Properties predicted by machine learning for possibly hypothetical materials

compound  space group  system  method  remark  acceptor ionization energy (0/−) [eV]
TbBi2O4Br  P4/mmm  N on O's site  ML-r2SCAN with HSE06 band edges  further charges may be stable; 4f levels left out  1.24
AgAlSnS4  I-4  P on Al's site  ML-HSE06  further charges may be stable  2.41
Sc2W3O12  Pbcn  Se on O's site  ML-HSE06  further charges may be stable  5.34
fergusonite-type yttrium orthovanadate  -  native vanadium interstitial  ML-r2SCAN with HSE06 band edges  further charges may be stable  3.74
K2LiSi4As5Te2  Cmc21, no. 36  vanadium-on-lithium substitution  ML-r2SCAN with HSE06 band edges  further charges may be stable  1.57
Sr2PO3N  Pnma, no. 62  carbon-on-oxygen substitution (C_{O})  ML-r2SCAN with HSE06 band edges  further charges may be stable  2.10
gallium antimonide (GaSb)  F-43m, no. 216  tungsten-on-antimony substitution (W_{Sb})  ML-HSE06  further charges may be stable  0.20
bismuth vanadate (BiVO4)  Cmcm, no. 63  native vanadium interstitial  ML-r2SCAN with HSE06 band edges  further charges may be stable  2.99
Hf3SnO8  P-1, no. 2  hafnium vacancy (V_{Hf})  ML-r2SCAN with HSE06 band edges  further charges may be stable  1.65
VScO2(O2)  Cm, no. 8  nitrogen-on-oxygen substitution (N_{O})  ML-r2SCAN with HSE06 band edges  further charges may be stable  1.85
SbVO4  P21/m, no. 11  tin-on-antimony substitution (Sn_{Sb})  ML-HSE06  further charges may be stable  1.50
Ag2Zr(SeO3)2F2  Cmce, no. 64  ruthenium-on-zirconium substitution (Ru_{Zr})  ML-r2SCAN with HSE06 band edges  further charges may be stable  1.54
silicon diselenide (SiSe2)  P21/c, no. 14  aluminum-on-silicon substitution (Al_{Si})  ML-DD-RSH-CAM  further charges may be stable  0.93
Sm2Te4O11  C2/c, no. 15  chlorine-on-oxygen substitution (Cl_{O})  ML-HSE06  further charges may be stable; 4f levels left out  2.99
CuP2Se  Pbca  N on Se's site  ML-r2SCAN+rVV10 with HSE06 band edges  further charges may be stable  0.47
rhodium diphosphide (RhP2)  P21/c, no. 14  arsenic-on-phosphorus substitution (As_{P})  ML-HSE06  further charges may be stable  0.93
BaMg2As2  P-3m1, no. 164  chromium-on-magnesium substitution (Cr_{Mg})  ML-r2SCAN+rVV10 with HSE06 band edges  further charges may be stable  1.08
HgGa4As4Se  R3m  As on Se's site  ML-r2SCAN+rVV10 with HSE06 band edges  further charges may be stable  0.15
In2GeSe5  Pc  Ge on Se's site  ML-r2SCAN+rVV10 with HSE06 band edges  further charges may be stable  1.31
Na4CaCr3S6O6  P63/m, no. 176  lithium-on-calcium substitution (Li_{Ca})  ML-r2SCAN with HSE06 band edges  further charges may be stable  0.69
Cs2InBTe5  Pc, no. 7  tellurium vacancy (V_{Te})  ML-DD-RSH-CAM  further charges may be stable  1.95
BeZnSn2As4  I-42m, no. 121  iron-on-tin substitution (Fe_{Sn})  ML-HSE06  further charges may be stable  0.04
AuOF  R-3  S on O's site  ML-DD-RSH-CAM  further charges may be stable  4.55
LiGaW2O8  P2/c, no. 13  nitrogen-on-oxygen substitution (N_{O})  ML-HSE06  further charges may be stable  1.98
SrCl2·6H2O  P321, no. 150  selenium-on-chlorine substitution (Se_{Cl})  ML-HSE06  further charges may be stable  2.75
SrY4Si5O17  P21/m, no. 11  strontium-on-yttrium antisite defect (Sr_{Y})  ML-r2SCAN with HSE06 band edges  further charges may be stable  1.58
gadolinium niobate (GdNbO4)  P2/c, no. 13  native niobium interstitial (Nb_{i})  ML-r2SCAN with HSE06 band edges  further charges may be stable  4.19
GdAlO3  Imma  interstitial O  ML-r2SCAN with HSE06 band edges  further charges may be stable  3.05
lithium niobite (LiNbO2)  R3m, no. 160  nitrogen-on-oxygen substitution (N_{O})  ML-HSE06  further charges may be stable  0.09
RbAuNpS3  Cmcm, no. 63  gold-on-rubidium antisite defect (Au_{Rb})  ML-r2SCAN with HSE06 band edges  further charges may be stable  1.55
SrCaMgSi2O7  Cmm2, no. 35  mercury-on-silicon substitution (Hg_{Si})  ML-r2SCAN with HSE06 band edges  further charges may be stable  2.34